Estimated by a model fitted to DFT

4H-CSi, pair made of Si-site Sn and a vacancy on the C sublattice / estimated DFT-HSE06 (remark: shallow levels aren't counted) / E(-1/-2) - E_VBM: 2.82 eV
ferroelectric orthorhombic HfO2, pair made of Hf-site Al and the O self-interstitial / ML-predicted DFT-HSE06 (remark: shallow levels aren't counted) / E(+2/+1) - E_VBM: 0.69 eV